ML estimates (not simulated directly).

## orthorhombic HgCd$_{2}$Se$_{2}$S (Cmc2$_{1}$, #36), Te$_\text{Cd}$ center
ML-HSE results
remark: further charges may be stable
transition level above valence band (0/-1): 1.35 eV

## monoclinic La$_{5}$O$_{2}$NS$_{4}$ (C2/m, #12), Y$_\text{La}$ center
ML-HSE results
remark: further charges may be stable
transition level above valence band (0/-1): 2.39 eV

## rhombohedral BaAl$_{2}$O(BO$_{3}$)$_{2}$ (R32, #155), K$_\text{Ba}$ center
ML-DD-RSH-CAM results
remark: further charges may be stable
transition level above valence band (0/-1): 2.55 eV

## monoclinic LiZnSiO$_{3}$(OH) (P2$_{1}$, #4), Li$_\text{Zn}$ center
ML-r2SCAN with HSE06 band edges results
remark: further charges may be stable
transition level above valence band (0/-1): 1.96 eV

## monoclinic Ga$_{2}$Se$_{3}$ (Cc, #9), O$_\text{Se}$ center
ML-r2SCAN with HSE06 band edges results
remark: further charges may be stable
transition level above valence band (0/-1): 2.12 eV

## Pt2SnS6 (C2/m), interstitial H
ML-DD-RSH-CAM results
remark: further charges may be stable
transition level above valence band (0/-1): 1.76 eV

## monoclinic Ga$_{3}$BAsSe$_{5}$ (C2, #5), V$_\text{As}$ center
ML-DD-RSH-CAM results
remark: further charges may be stable
transition level above valence band (0/-1): 0.97 eV

## orthorhombic BaGd$_{2}$Se$_{6}$ (Immm, #71), Ga$_\text{Gd}$ center
ML-r2SCAN with HSE06 band edges results
remark: further charges may be stable
transition level above valence band (0/-1): 0.82 eV

## tetragonal NaCuC$_{2}$ (P4/mmm, #123), Br$_\text{C}$ center
ML-r²SCAN results
remark: further charges may be stable
transition level above valence band (0/-1): 1.71 eV

## GaAl3N4 (Pmn21), Pd on Ga's site
ML-HSE results
remark: further charges may be stable
transition level above valence band (0/-1): 2.32 eV

## Ba5Sc6O14 (Cmc21), N on O's site
ML-r2SCAN with HSE06 band edges results
remark: further charges may be stable
transition level above valence band (0/-1): 2.10 eV

## monoclinic MgSiO$_{3}$ (C2/c, #15), N$_\text{O}$ center
ML-HSE results
remark: further charges may be stable
transition level above valence band (0/-1): 2.52 eV

## orthorhombic Li$_{2}$SnTeSe$_{2}$ (Cmc2$_{1}$, #36), V$_\text{Li}$ center
ML-HSE results
remark: further charges may be stable
transition level above valence band (0/-1): 0.61 eV

## Cu2CdSiTe2Se2 (Fmm2), Ge on Cd's site
ML-HSE results
remark: further charges may be stable
transition level above valence band (0/-1): 1.20 eV

## tetragonal ZnGa$_{2}$Se$_{4}$ (I-4, #82), V$_\text{Se}$ center
ML-DD-RSH-CAM results
remark: further charges may be stable
transition level above valence band (0/-1): 2.45 eV

## anti-Ruddlesden-Popper Ca$_{4}$P$_{2}$O, Co$_\text{Ca}$ center
ML-DD-RSH-CAM results
remark: further charges may be stable
transition level above valence band (0/-1): 1.84 eV

## hexagonal WS$_{2}$ (P6$_{3}$/mmc, #194), V$_\text{S}$ center
ML-HSE results
remark: further charges may be stable
transition level above valence band (0/-1): 1.21 eV

## PbO2 (Pbcn), Tl on Pb's site
ML-HSE results
remark: further charges may be stable
transition level above valence band (0/-1): 0.55 eV

## tetragonal ordered Cd$_{0.8}$Zn$_{0.2}$Te (I-4, #82), V$_\text{Cd}$ center
ML-DD-RSH-CAM results
remark: further charges may be stable
transition level above valence band (0/-1): 0.56 eV

## Dy2CuB8O16 (P21/c), Cl on O's site
ML-r2SCAN with HSE06 band edges results
remark: further charges may be stable; 4f levels left out
transition level above valence band (0/-1): 4.34 eV

## orthorhombic MgZn$_{8}$As$_{2}$Se$_{6}$ (Pnma, #62), Fe$_\text{As}$ center
ML-HSE results
remark: further charges may be stable
transition level above valence band (0/-1): 0.54 eV

## monoclinic YMo$_{2}$SbO$_{9}$ (C2/c, #15), C$_\text{O}$ center
ML-r2SCAN with HSE06 band edges results
remark: further charges may be stable
transition level above valence band (0/-1): 2.72 eV

## TiCO4 (I41md), N on O's site
ML-HSE results
remark: further charges may be stable
transition level above valence band (0/-1): 1.67 eV

## CdGaSbSe (R3m), Al on Sb's site
ML-r2SCAN+rVV10 with HSE06 band edges results
remark: further charges may be stable
transition level above valence band (0/-1): 0.17 eV